Estimates, from a fitted model

Columns: ML-estimated highest phonon frequency [cm⁻¹]; ML-estimated point of fusion [K]
Hg1 I2 O2 Pb2 = 496, 844
Fe0.7905Ga0.1395O = 623, 1666
Li2 Nb4 O11 = 908, 1618
Ca2 O6 S1 Zn1 = 1134, 1484
B4 Ga3 La1 O12 = 1346, 1499
Ho3 Sb1 Se3 = 195, 2075
As2 Ga1 Na1 O7 = 1019, 1245
rhombohedral Mg1 O3 Sn1 (#148) = 654, 2237
Al1 O7 Pr3 = 739, 2140
NbSb = 233, 1944
Al1 Be1 O2 = 880, 1784
Ag2 Cu1 O7 P2 = 1177, 1024
B3 In1 Se6 = 851, 901
Nd3As3C2O14 = 1313, 1306
Ce2 K2 O10 Ti3 = 834, 1907
AsBr6Li = 305, 408